Estimated by a model fitted to DFT

Compound	Functional	Remark	Result
Fm-3m Co2MnSi(110) on Pm-3m BaZrO3(100)	ML-predicted r2SCAN+rVV10	this method failed a lab check: work of separation	ideal work of separation (W_sep) 1.14 J/m²
orthorhombic Bi2SiO5(110)/orthorhombic SrSnO3(010) interface	ML-predicted r2SCAN+rVV10	-	ideal work of separation (W_sep) 1.31 J/m²
orthorhombic YGe(010)/cubic CoSi2(111) interface	ML-predicted r2SCAN+rVV10	-	ideal work of separation (W_sep) 2.37 J/m²
cubic Si(110)/half-Heusler TaRuSb(110) interface	ML-predicted r2SCAN+rVV10	-	ideal work of separation (W_sep) 2.82 J/m²
cubic Nb3Sn(100)/cubic SrPd2(100) interface	ML-predicted r2SCAN+rVV10	-	ideal work of separation (W_sep) 3.34 J/m²
P6/mmm YCo5(0001) on P63/mmc Ru(0001)	ML-predicted r2SCAN+rVV10	-	ideal work of separation (W_sep) 4.4 J/m²
Co(0001) on NbC(110) (rock salt structure)	ML-predicted r2SCAN+rVV10	this method has passed no lab check, and failed one on pairs that react	separation work 4.26 J/m²
hexagonal Pd2Si(10-10)/hexagonal Nb3S4(10-10) interface	ML-predicted r2SCAN+rVV10	-	ideal work of separation (W_sep) 1.83 J/m²
orthorhombic Cu3Sn(001)/orthorhombic Zr2Se(010) interface	ML-predicted r2SCAN+rVV10	-	ideal work of separation (W_sep) 2.33 J/m²
bcc Cs(111)/tetragonal KInTe2(100) interface	ML-predicted r2SCAN+rVV10	this method failed a lab check: work of separation	ideal work of separation (W_sep) 0.9 J/m²
RuAl(110) on top of FeB-structured TiSi(001)	ML-predicted r2SCAN+rVV10	this method has passed no lab check, and failed one on pairs that react	separation work 3.8 J/m²
hexagonal Ru(10-10)/tetragonal Li2CN2(101) interface	ML-predicted r2SCAN+rVV10	this method failed a lab check: work of separation	ideal work of separation (W_sep) 0.95 J/m²
tetragonal InGaP2(001) [zincblende (100)]/cubic GaP(110) interface	ML-predicted r2SCAN+rVV10	-	ideal work of separation (W_sep) 1.05 J/m²
Fm-3m CoSi2(110) on P63/mmc Dy(10-10)	ML-predicted r2SCAN+rVV10	-	ideal work of separation (W_sep) 3.84 J/m²
cubic BaS(100)/trirutile MgSb2O6(100) interface	ML-predicted r2SCAN+rVV10	-	ideal work of separation (W_sep) 0.94 J/m²
Fm-3m ThN(100) on P63/mmc Ti3SiC2(0001)	ML-predicted r2SCAN+rVV10	-	ideal work of separation (W_sep) 2.86 J/m²